formula, symmetry, system, theory, remark, result
P63/mmc Al5C3N(0001)/Ima2 Ca2Al2O5(010) interface, -, -, ML-r2SCAN+rVV10 with HSE06 band edges, -, valence offset (film less substrate) 2.27 eV
zirconium(IV) molybdate, No. 12, temperature: 300 K, ML-r2SCAN+rVV10, -, isotopically pure lattice thermal conductivity 2.31 W/(m K)
Mo2Co3Rh3, No. 187, -, ML-r2SCAN, without LO-TO splitting, highest zone-center phonon frequency 275 cm⁻¹
amorphous Sn51Ta41Si8 oxide, -, -, ML-r2SCAN, a learned potential made the glass, static dielectric constant 14.7
Cs2NaAlAs2, No. 69, -, ML-r2SCAN, -, hole mass 1.43 m_e
TiCu/BP(110), -, -, ML-r2SCAN, -, interface energy 0.27 J/m²
Sr3SiO, No. 74, "neutral O vacancy (VO), O-rich chemical potentials", ML-r2SCAN, -, formation energy 7.18 eV
Ca4Ge2PdAu3, R3m, (10-11) surface, ML-r2SCAN, -, work function 2.93 eV